Nb4GeC2N (space group P-6m2) by ML-DFT (r2SCAN) -> cohesive energy per atom 6.99 eV atom⁻¹
trigonal MoPbTeO6 (space group #149) by ML-DFT (r2SCAN) -> cohesive energy per atom 4.48 eV atom⁻¹
orthorhombic TcGa2Sn (space group #64) by ML-r2SCAN+rVV10 -> cohesive energy per atom 4.10 eV atom⁻¹
monoclinic FeGa7N8 (space group #10) by ML-DFT (r2SCAN) -> cohesive energy per atom 4.48 eV atom⁻¹